# Machine-learning estimates for real and hypothetical materials (not first-principles results)

With ML-r²SCAN+rVV10, we obtain for melt-quenched amorphous 50.4Al₂O₃·36.1ZrO₂·13.5CaO (remark: a learned potential made the glass) a mass density (ρ) of 3.8 g/cm3. With ML-r²SCAN+rVV10, we obtain for melt-quenched amorphous Ca₀.₆₂Nb₀.₃₂Ta₀.₀₆O₀.₄₂₈N₀.₇₆₁ (remark: a learned potential made the glass) a mass density (ρ) of 4.1 g/cm3. Calculations on amorphous Nb39Bi28Ti28Si5 oxide with ML-r²SCAN+rVV10 (remark: a learned potential made the glass) yield a mass density (ρ) of 5.5 g/cm3. With ML-r²SCAN+rVV10, we obtain for melt-quenched amorphous In₀.₈₄Lu₀.₁₆O₀.₆₁₄N₀.₅₉ (remark: a learned potential made the glass) a mass density (ρ) of 7.3 g/cm3. Calculations on melt-quenched amorphous 27.4Bi₂O₃·40.8SiO₂·31.8ZrO₂ with ML-r²SCAN+rVV10 (remark: a learned potential made the glass) yield a mass density (ρ) of 6.0 g/cm3. Calculations on amorphous Al55B30Ca11N4 oxide with ML-r²SCAN+rVV10 (remark: a learned potential made the glass) yield a mass density (ρ) of 2.8 g/cm3. With ML-r²SCAN+rVV10, we obtain for melt-quenched amorphous 66.7SnO₂·23.3Ta₂O₅·10P₂O₅ (remark: a learned potential made the glass) a mass density (ρ) of 6.3 g/cm3. Calculations on melt-quenched amorphous 62.9HfO₂·14.3Ta₂O₅·22.9ZrO₂ with ML-r²SCAN+rVV10 (remark: a learned potential made the glass) yield a mass density (ρ) of 8.3 g/cm3. Calculations on amorphous Ag83Sb17 oxide with ML-r²SCAN+rVV10 (remark: a learned potential made the glass) yield a mass density (ρ) of 7.2 g/cm3. Calculations on amorphous Si92P8 oxide with ML-r²SCAN+rVV10 (remark: a learned potential made the glass) yield a mass density (ρ) of 2.2 g/cm3. With ML-r²SCAN+rVV10, we obtain for melt-quenched amorphous Ag₉As₂₄Sb₁₉Se₄₈ (remark: a learned potential made the glass) a mass density (ρ) of 5.3 g/cm3. With ML-r²SCAN+rVV10, we obtain for melt-quenched amorphous 52.7In₂O₃·32.1GeO₂·15.3SnO₂ (remark: a learned potential made the glass) a mass density (ρ) of 6.4 g/cm3. Calculations on melt-quenched amorphous Al₆Ge₁₀Sb₁₀Te₇₄ with ML-r²SCAN+rVV10 (remark: a learned potential made the glass) yield a mass density (ρ) of 5.5 g/cm3. With ML-r²SCAN+rVV10, we obtain for amorphous W84Te16 oxide (remark: a learned potential made the glass) a mass density (ρ) of 5.6 g/cm3. Calculations on amorphous Si76P24 oxynitride with 22% N with ML-r²SCAN+rVV10 (remark: a learned potential made the glass) yield a mass density (ρ) of 2.5 g/cm3. Calculations on melt-quenched amorphous Ga₅₁Se₄₉ with ML-r²SCAN+rVV10 (remark: a learned potential made the glass) yield a mass density (ρ) of 4.8 g/cm3. With ML-r²SCAN+rVV10, we obtain for amorphous W59Ti26Al15 oxynitride with 50% N (remark: a learned potential made the glass) a mass density (ρ) of 6.9 g/cm3. Calculations on melt-quenched amorphous Co₄₈Fe₈B₄₄ with ML-DFT-r2SCAN (remark: a learned potential made the glass) yield a mass density (ρ) of 7.4 g/cm3. With ML-r²SCAN+rVV10, we obtain for melt-quenched amorphous 91.9SnO₂·4.9In₂O₃·3.2Nb₂O₅ (remark: a learned potential made the glass) a mass density (ρ) of 6.5 g/cm3. With ML-DFT-r2SCAN, we obtain for a-Co₈₇Zr₈Y₅ (remark: a learned potential made the glass) a mass density (ρ) of 8.3 g/cm3. Calculations on melt-quenched amorphous 65.8HfO₂·30.9Nb₂O₅·3.4Ta₂O₅ with ML-r²SCAN+rVV10 (remark: a learned potential made the glass) yield a mass density (ρ) of 6.8 g/cm3. Calculations on melt-quenched amorphous 56ZrO₂·29SiO₂·15TiO₂ with ML-r²SCAN+rVV10 (remark: a learned potential made the glass) yield a mass density (ρ) of 4.3 g/cm3. With ML-r²SCAN+rVV10, we obtain for melt-quenched amorphous 46In₂O₃·38SnO₂·16.1ZnO (remark: a learned potential made the glass) a mass density (ρ) of 6.7 g/cm3. Calculations on melt-quenched amorphous Ti₂₂Sb₁₈Te₆₀ with ML-r²SCAN+rVV10 (remark: a learned potential made the glass) yield a mass density (ρ) of 5.5 g/cm3.